Compound; Functional; Remark; CBO (second layer relative to the first layer) [eV]
β-Ga₂O₃–β-(In₀.₂₅Ga₀.₇₅)₂O₃ heterointerface on a (2̄01) β-Ga₂O₃ substrate; an ML model of a dielectric-dependent hybrid with spin–orbit coupling; this method failed a lab check; -0.17